Fe<sub>11</sub>O<sub>24</sub>Si<sub>5</sub> (P1)
functional: ML-r2SCAN+U
volume: 10.7 Å³ per atom